Rough figures, taken from calculations and perturbed at random.

The valence band offset (film relative to the substrate) obtained with approximate r2SCAN+rVV10 with HSE06 band edges for PrCuS₂(110) with a tetragonal BaTiO₃(110) overlayer (remark: 4f levels left out) is about -2.64 eV.
The approximate DFT (r2SCAN) functional places the formation energy of a vacancy for the Mn–vacancy pair moving on the Nb sublattice in Nb at about 2.90 eV.
Question: For the Cl–vacancy pair moving on the O sublattice in rutile GeO₂ (+1 charge state), what is the three-dimensional migration energy in approximate hybrid DFT (HSE06)? Answer: 4.4 eV.
The value we adopt for the approximate DFT (r2SCAN) energy of segregation to the interface from within Si₀.₇₅Ge₀.₂₅ of S in place of Ge or Si at the interface of Si on Si0.75Ge0.25(001) (0.83×10¹⁴ per cm²) (remark: the alloy is an ordered stand-in) is about -0.01 eV.
The approximate r2SCAN (VASP, unrelaxed, k points: 4) prediction for the electron Schottky barrier shift Δφ_Bn of the Ge-site Al impurity in an a-Ti₀.₅₀(Si,Ge)0.50 film contacting Si₀.₅Ge₀.₅ (site 1 of sample 13, coordination shell of 5 Ti and 1 Ge) is -0.1 eV.
